Surrogate-model predictions

bcc Na(100) grown on hexagonal Ru2B3(10-11) / ML-estimated r²SCAN+rVV10 / work per unit area to separate the interface into two free surfaces: 1.7 J m⁻²
Co(0001)/PbO(001) / ML-estimated r²SCAN+rVV10 (remark: this method failed a lab check: a work of adhesion's change between two substrates) / reversible work per unit area to separate the interface into two free surfaces: 1 J m⁻²
orthorhombic Ba5Sb4(100) grown on cubic CdTe(100) / ML-estimated r²SCAN+rVV10 / work per unit area to separate the interface into two free surfaces: 1.4 J m⁻²
monoclinic NbSb2(001) grown on perovskite Ti3AlC(111) / ML-estimated r²SCAN+rVV10 / work per unit area to separate the interface into two free surfaces: 3.7 J m⁻²
rutile IrO2(101) grown on L12 VRh3(111) / ML-estimated r²SCAN+rVV10 / work per unit area to separate the interface into two free surfaces: 3.9 J m⁻²
trigonal Sb2Te(0001) grown on cubic VH2(110) / ML-estimated r²SCAN+rVV10 / work per unit area to separate the interface into two free surfaces: 0.9 J m⁻²
orthorhombic Ag3Sn(001) grown on fcc Pb(111) / ML-estimated r²SCAN+rVV10 / work per unit area to separate the interface into two free surfaces: 1.3 J m⁻²
tetragonal TiAlN2(001) [rock salt (100)] grown on CrB-type NiB(010) / ML-estimated r²SCAN+rVV10 / work per unit area to separate the interface into two free surfaces: 3.6 J m⁻²